# Machine-learning estimates for materials that may not exist (not first-principles results)

Q: What does ML-HSE06 + spin-orbit coupling give for the In<sub>0.5</sub>Al<sub>0.1875</sub>Ga<sub>0.3125</sub>As–InAlSb (In fraction 0.1875) heterointerface on a (001) In<sub>0.5</sub>Ga<sub>0.5</sub>As substrate?
A: The predicted E<sub>g</sub>(In<sub>0.5</sub>Al<sub>0.1875</sub>Ga<sub>0.3125</sub>As) is 0.9 eV.

Task: estimate the ML-HSE06 + spin-orbit coupling result for ZnO/Al0.125Ga0.875N on ZnO(0001).
Answer: predicted E<sub>g</sub>(ZnO) 2.5 eV

Task: estimate the ML-HSE06 + spin-orbit coupling result for the InPSb (Sb fraction 0.0625)–Al<sub>0.0625</sub>Ga<sub>0.9375</sub>As<sub>0.5625</sub>Sb<sub>0.4375</sub> heterointerface on a (001) In<sub>0.25</sub>Al<sub>0.75</sub>As substrate.
Answer: predicted E<sub>g</sub>(InP<sub>0.9375</sub>Sb<sub>0.0625</sub>) 1.1 eV

Task: estimate the ML-HSE06 + spin-orbit coupling result for the InAlP (In fraction 0.5625)–InAlAs (In fraction 0.25) heterointerface on a (001) GaAs substrate.
Answer: predicted E<sub>g</sub>(In<sub>0.5625</sub>Al<sub>0.4375</sub>P) 2.2 eV

Task: estimate the ML-HSE06 + spin-orbit coupling result for the SiGe (Ge fraction 0.9375)–GaAsP (P fraction 0.4375) heterointerface on a (110) GaAs substrate.
Answer: predicted E<sub>g</sub>(Si<sub>0.0625</sub>Ge<sub>0.9375</sub>) 0.7 eV

Q: What does ML-HSE06 + spin-orbit coupling give for the InAlAs (In fraction 0.6875)–InAsP (P fraction 0.75) heterointerface on a (001) GaAs substrate?
A: The predicted E<sub>g</sub>(In<sub>0.6875</sub>Al<sub>0.3125</sub>As) is 1.0 eV.

Task: estimate the ML-HSE06 + spin-orbit coupling result for the Mg<sub>0.3125</sub>Cd<sub>0.0625</sub>Zn<sub>0.625</sub>O–ZnO heterointerface on a (0001) Al<sub>0.1875</sub>Ga<sub>0.8125</sub>N substrate.
Answer: predicted E<sub>g</sub>(Mg<sub>0.3125</sub>Cd<sub>0.0625</sub>Zn<sub>0.625</sub>O) 2.9 eV

Q: What does ML-HSE06 + spin-orbit coupling give for the GaSb–InGaSb (In fraction 0.75) heterointerface on a (001) InP substrate?
A: The predicted E<sub>g</sub>(GaSb) is 0.7 eV.

Task: estimate the ML-HSE06 + spin-orbit coupling result for the Al<sub>0.3125</sub>Ga<sub>0.6875</sub>As<sub>0.375</sub>Sb<sub>0.625</sub>–In<sub>0.5</sub>Al<sub>0.0625</sub>Ga<sub>0.4375</sub>As<sub>0.1875</sub>P<sub>0.8125</sub> heterointerface on a (001) AlAs<sub>0.625</sub>Sb<sub>0.375</sub> substrate.
Answer: predicted E<sub>g</sub>(Al<sub>0.3125</sub>Ga<sub>0.6875</sub>As<sub>0.375</sub>Sb<sub>0.625</sub>) 1.1 eV

Q: What does ML-HSE06 + spin-orbit coupling give for the In<sub>0.5625</sub>Al<sub>0.0625</sub>Ga<sub>0.375</sub>As–InGaSb (In fraction 0.1875) heterointerface on a (001) In<sub>0.75</sub>Al<sub>0.25</sub>Sb substrate?
A: The predicted E<sub>g</sub>(In<sub>0.5625</sub>Al<sub>0.0625</sub>Ga<sub>0.375</sub>As) is 0.09 eV.

Q: What does ML-HSE06 + spin-orbit coupling give for the AlGaP (Al fraction 0.375)–AlGaP (Al fraction 0.5625) heterointerface on a (001) GaAs substrate?
A: The predicted E<sub>g</sub>(Al<sub>0.375</sub>Ga<sub>0.625</sub>P) is 1.7 eV.

Q: What does ML-HSE06 + spin-orbit coupling give for InP/In0.4375Ga0.5625As on GaAs(001)?
A: The predicted E<sub>g</sub>(InP) is 1.4 eV.

Task: estimate the ML-HSE06 + spin-orbit coupling result for the HgCdS (Hg fraction 0.3125)–SiGe (Ge fraction 0.03125) heterointerface on a (001) Ge substrate.
Answer: predicted E<sub>g</sub>(Hg<sub>0.3125</sub>Cd<sub>0.6875</sub>S) 1.4 eV

Task: estimate the ML-HSE06 + spin-orbit coupling result for the HgMgTe (Hg fraction 0.5625)–ZnCdTe (Zn fraction 0.0625) heterointerface on a (110) CdTe substrate.
Answer: predicted E<sub>g</sub>(Hg<sub>0.5625</sub>Mg<sub>0.4375</sub>Te) 1.0 eV

Q: What does ML-HSE06 + spin-orbit coupling give for InAs/In0.625Al0.375As0.75Sb0.25 on GaSb(001)?
A: The predicted E<sub>g</sub>(InAs) is 0.26 eV.

Task: estimate the ML-HSE06 + spin-orbit coupling result for In0.6875Ga0.3125As0.8125P0.1875/ZnS0.5625Te0.4375 on GaAs(001).
Answer: predicted E<sub>g</sub>(In<sub>0.6875</sub>Ga<sub>0.3125</sub>As<sub>0.8125</sub>P<sub>0.1875</sub>) 0.7 eV

Q: What does ML-HSE06 + spin-orbit coupling give for the MgS–Al<sub>0.5</sub>Ga<sub>0.5</sub>As<sub>0.75</sub>P<sub>0.25</sub> heterointerface on a (001) Al<sub>0.9375</sub>Ga<sub>0.0625</sub>As<sub>0.375</sub>P<sub>0.625</sub> substrate?
A: The predicted E<sub>g</sub>(MgS) is 4.4 eV.

Q: What does ML-HSE06 + spin-orbit coupling give for the ZnCdS (Zn fraction 0.8125)–AlGaAs (Al fraction 0.375) heterointerface on a (001) GaAs substrate?
A: The predicted E<sub>g</sub>(Zn<sub>0.8125</sub>Cd<sub>0.1875</sub>S) is 2.7 eV.

Task: estimate the ML-HSE06 + spin-orbit coupling result for In0.25Al0.75As0.875Sb0.125/Al0.5625Ga0.4375As0.125Sb0.875 on Zn0.625Cd0.375Se(001).
Answer: predicted E<sub>g</sub>(In<sub>0.25</sub>Al<sub>0.75</sub>As<sub>0.875</sub>Sb<sub>0.125</sub>) 1.7 eV

Q: What does ML-HSE06 + spin-orbit coupling give for Hg0.25Zn0.75Te/In0.3125Ga0.6875P on InAs(110)?
A: The predicted E<sub>g</sub>(Hg<sub>0.25</sub>Zn<sub>0.75</sub>Te) is 1.3 eV.

Q: What does ML-HSE06 + spin-orbit coupling give for the In<sub>0.3125</sub>Ga<sub>0.6875</sub>As<sub>0.75</sub>P<sub>0.25</sub>–AlAs heterointerface on a (001) GaAs substrate?
A: The predicted E<sub>g</sub>(In<sub>0.3125</sub>Ga<sub>0.6875</sub>As<sub>0.75</sub>P<sub>0.25</sub>) is 1.2 eV.

Q: What does ML-HSE06 + spin-orbit coupling give for the Si<sub>0.21875</sub>Ge<sub>0.6875</sub>Sn<sub>0.09375</sub>–InGaAs (In fraction 0.5) heterointerface on a (001) GaAs substrate?
A: The predicted E<sub>g</sub>(Si<sub>0.21875</sub>Ge<sub>0.6875</sub>Sn<sub>0.09375</sub>) is 0.7 eV.

Q: What does ML-HSE06 + spin-orbit coupling give for the SiGe (Ge fraction 0.625)–Si heterointerface on a (001) Hg<sub>0.3125</sub>Mg<sub>0.6875</sub>S substrate?
A: The predicted E<sub>g</sub>(Si<sub>0.375</sub>Ge<sub>0.625</sub>) is 0.8 eV.

Task: estimate the ML-HSE06 + spin-orbit coupling result for the GaSb–HgZnTe (Hg fraction 0.1875) heterointerface on a (110) GaSb substrate.
Answer: predicted E<sub>g</sub>(GaSb) 0.6 eV